Compound; Symmetry; Case; Functional; Remark; Result
Na2CdSiS4; I-42m, no. 121; -; ML-HSE06+D3; -; predicted band-gap energy 3.46 eV
RbNiO2; C2/m, no. 12; -; ML-r2SCAN+U; -; effective mass of holes 3.8 mₑ
a-Si26.3Sc10Ta2.3O37.4N23.9; -; -; ML-DFT (r2SCAN); a learned potential made the glass; formation energy E_f -2.31 eV/atom
K2Cd2Te3; P41212, no. 92; Cd_i; ML-hybrid DFT (HSE06); further charges may be stable; donor level (+/0) above Ev 1.34 eV
Tl2CuSbS4; I-4, no. 82; at 300 K; ML-r2SCAN+rVV10; -; isotopically pure κph 0.37 W m⁻¹ K⁻¹
TiAl2Ge; Cmcm; (001) surface; ML-DFT (r2SCAN); -; surface formation energy 1.13 J m-2
Zr3H40C24O13; P-1, no. 2; -; ML-DFT (r2SCAN); -; effective mass of holes 12.7 mₑ
Mg4Zr4Nb2Mo6In2C9; C2/m; (001) surface; an ML model of the study of adsorption in HSE06 (starting from r2SCAN's structures); -; HSE06 adsorption energy of C 4.23 eV
BaCdSe2; Pnma, no. 62; -; ML-DFT (r2SCAN); -; elastic shear modulus 18.7 GPa
CoHfTeO6; P-31c, no. 163; -; ML-DFT (r2SCAN); -; effective mass of holes 7.1 mₑ
Ni3Sn4/Si (001) Schottky contact, with interfacial La; -; -; ML-r2SCAN with HSE06 band edges; this method failed a lab check; n-type barrier height 0.40 eV
Hf0.6Sc0.4O1.54N0.17 on top of ML MoSe2; -; -; ML-r2SCAN with hybrid band edges; "a learned potential made the glass; this method failed a lab check"; conduction band discontinuity ΔEc (positive if higher in the insulator) 2.02 eV